Formula & Functional & Remark & Work of separation [J/m²] \\
\hline
Fm-3m LiI(100) on R-3m Ca2PI(0001), fit 2 & ML-r2SCAN+rVV10 & this method failed a lab check & 0.16 \\